Output of a DFT surrogate for materials that may not exist (not first-principles results)

Within ML-r2SCAN, Mg3Al2Ga4Si3O17 (P2/m) is found to have an electronic dielectric permittivity ε_el (r2SCAN meta-GGA) of 3.11. Within ML-HSE06, on the structure from r²SCAN, Y4Nb2Sr9O14 (C2/m, No. 12) is found to have an ε_∞ (HSE06) of 5.07. Ba5Se2S3O20 (Cmcm, No. 63) was studied in ML-r2SCAN, where its electronic dielectric permittivity ε_el (r2SCAN meta-GGA) equals 2.77. CoTi2S10P2 (P2_1/c, No. 14) was studied in ML-HSE06, where its electronic contribution to the dielectric constant equals 6.52.